Values estimated by a neural network (not simulated directly):

When Mg₆IrCu₂ in P-62m, no. 189 is calculated with ML-r²SCAN, the R at λ = 633 nm is 71.4 %.

We ran ML-r²SCAN on Nb2MnSi3 in P63/mmc and found that its R at λ = 633 nm is 52.7 %.

We ran ML-r²SCAN on LaPdAs2 in P4/nmm and found that its R at λ = 633 nm is 47.4 %.

When Ba₅Pd₂Mg in I4/mcm, no. 140 is calculated with ML-r²SCAN, the R at λ = 633 nm is 57.7 %.

When Hf₂₁MnAl₂ in Amm2, no. 38 is calculated with ML-r²SCAN, the R at λ = 633 nm is 57.6 %.

We ran ML-r²SCAN on Zr₄SbInB₂ in P-6m2, no. 187 and found that its R at λ = 633 nm is 50.3 %.

When LaRhIrGeP in P4/nmm is calculated with ML-r²SCAN, the R at λ = 633 nm is 46.9 %.

We ran ML-r²SCAN on Sr3Rh7Sn2 in R-3m and found that its R at λ = 633 nm is 65.5 %.

We ran ML-r²SCAN on Ca2Ir4CuSb3 in P-4m2 and found that its R at λ = 633 nm is 53.2 %.

When Ba₂Ni₄Pb₃Sb in P-4m2, no. 115 is calculated with ML-r²SCAN+rVV10, the R at λ = 633 nm is 52.2 %.

We ran ML-r²SCAN on Tb₄Mg₃Ga₅ in P6₃/mmc, no. 194 and found that its R at λ = 633 nm is 56.4 %.

When Zr₂Hf₅SnSi₂ in P4/mbm, no. 127 is calculated with ML-r²SCAN, the R at λ = 633 nm is 51.7 %.

We ran ML-r²SCAN on La₃Au₂Pt₂Ge₄ in Pca2₁, no. 29 and found that its R at λ = 633 nm is 47.1 %.

When Y2NiPdCu in P21/m is calculated with ML-r²SCAN, the R at λ = 633 nm is 56.0 %.

When Ti₈RuPd₃ in P4₂/nnm, no. 134 is calculated with ML-r²SCAN, the R at λ = 633 nm is 61.7 %.

We ran ML-r²SCAN on SrNiTiS3 in Cmcm and found that its R at λ = 633 nm is 39.8 %.

When Ti6ZnGa in Pmm2 is calculated with ML-r²SCAN, the R at λ = 633 nm is 57.6 %.

When Ca₂₇Mg₄Ta₂Zn₂Cd in Amm2, no. 38 is calculated with ML-r²SCAN, the R at λ = 633 nm is 70.0 %.

We ran ML-r²SCAN on SrBa₂ in P4/nmm, no. 129 and found that its R at λ = 633 nm is 62.5 %.

We ran ML-r²SCAN on Ba₂Mg₄InGe₃ in P-4m2, no. 115 and found that its R at λ = 633 nm is 38.4 %.

We ran ML-r²SCAN+rVV10 on SrZn2Sb2 in P-3m1 and found that its R at λ = 633 nm is 42.0 %.

When Ba₃Ag₃Au₈ in P2₁/m, no. 11 is calculated with ML-r²SCAN, the R at λ = 633 nm is 57.5 %.

We ran ML-r²SCAN on Sr₂BSn in Imma, no. 74 and found that its R at λ = 633 nm is 42.4 %.

When ScAgFe₄ in F-43m, no. 216 is calculated with ML-r²SCAN, the R at λ = 633 nm is 61.4 %.

We ran ML-r²SCAN on Ca₃Al₅Ga₁₁Si₂ in I4/m, no. 87 and found that its R at λ = 633 nm is 67.0 %.

When TiBe₆Ga in P4/mmm, no. 123 is calculated with ML-r²SCAN, the R at λ = 633 nm is 52.2 %.

When Ba₂Pd₄PtSb₃ in P-4m2, no. 115 is calculated with ML-r²SCAN, the R at λ = 633 nm is 50.8 %.

When Al₅Rh₄Sn₂ in P-1, no. 2 is calculated with ML-r²SCAN, the R at λ = 633 nm is 48.2 %.

We ran ML-r²SCAN on PdSiGe in C2/m and found that its R at λ = 633 nm is 56.7 %.

When LaIn₇ in Fm-3m, no. 225 is calculated with ML-r²SCAN, the R at λ = 633 nm is 81.9 %.

When ZrH₂ in Fm-3m, no. 225 is calculated with ML-r²SCAN, the R at λ = 633 nm is 52.7 %.

We ran ML-r²SCAN on TiCoNb₂ in I4/mmm, no. 139 and found that its R at λ = 633 nm is 61.2 %.